Surrogate-model predictions

A complex of yttrium substituting for hafnium and a V_Hf vacancy in polar orthorhombic HfO2 was studied in surrogate HSE06, where its binding energy for Y_Hf(-1) + v_Hf(0) → Y_Hf–v_Hf(-1) equals 0.37 eV.